{"compound": "Au(100) (Fm-3m) grown on RuAl(110) (Pm-3m)", "method": "ML-r²SCAN+rVV10", "Φ(Au) − Φ(RuAl) [eV]": 0.29}